Machine-learning estimates, not calculations

- Ir₃Si(001)/Ho(10-10): ML-predicted r2SCAN+rVV10 work of separation per unit area 4.85 J m-2
- Ir(111) on TiSi-ended Ti5Si3(0001) (Mn5Si3 structure): ML-predicted r2SCAN+rVV10 (remark: this method has passed no lab check, and failed one on pairs that react) interface separation energy 5.19 J m-2
- Ru₅Si₃(100)/hexagonal GaN(10-10): ML-predicted r2SCAN+rVV10 (remark: this method failed a lab check: work of separation) work of separation per unit area 2.68 J m-2
- NiSi₂(111)/Ca₂SnO₄(010): ML-predicted r2SCAN+rVV10 (remark: this method failed a lab check: work of separation) work of separation per unit area 2.13 J m-2